Estimates, from a fitted model

ML-estimated thermal conductivity [W/(m K)]:
Cs3Fe2O4, 1.84
CsLiSe, 1.00
C7GeTi8, 28.9
Sm3In5O12 [Ia-3d], 6.0
Ca4ErGa3O10, 2.58
Dy3Sb5Zr, 9.3
MgS3Sb, 1.39
ZrCo0.25Si0.75Sb, 13.5